Machine-learning estimates, not calculations

sapphire (alumina), Li–Ni defect pair (Li_Al–Ni_Al) / ML-estimated HSE06 (remark: shallow levels aren't counted) / transition level ε(3-/2-) measured from the VBM 3.16 eV
zinc-blende ZnS (F-43m), Cu on Zn's site next to P on Zn's site / ML-HSE06 (remark: shallow levels aren't counted) / transition level ε(0/+) measured from the VBM 0.49 eV
β-gallium oxide (C2/m), Mg–Nb defect pair (Mg_Ga–Nb_Ga) / ML-HSE06 (remark: shallow levels aren't counted) / transition level ε(-/0) measured from the VBM 4.05 eV
cubic yttrium oxide (Ia-3), Ti–C defect pair (Ti_Y–Cᵢ) / surrogate HSE06 (remark: shallow levels aren't counted) / transition level ε(2-/-) measured from the VBM 4.48 eV
α-quartz SiO2 (P3221), Ag on Si's site next to interstitial K / ML-predicted HSE06 (remark: shallow levels aren't counted) / transition level ε(0/+) measured from the VBM 0.75 eV
sinoite (disilicon dinitride oxide), Cd–Mn defect pair (Cd_Si–Mnᵢ) / estimated HSE06 (remark: shallow levels aren't counted) / transition level ε(+/2+) measured from the VBM 0.78 eV
cubic indium phosphide (F-43m), Cd–Fe defect pair (Cd_In–Fe_In) / ML-HSE06 (remark: shallow levels aren't counted) / transition level ε(2-/-) measured from the VBM 1.06 eV
hafnon (hafnium silicate), Nb–Cu defect pair (Nb_Hf–Cuᵢ) / estimated HSE06 (remark: shallow levels aren't counted) / transition level ε(2+/3+) measured from the VBM 1.67 eV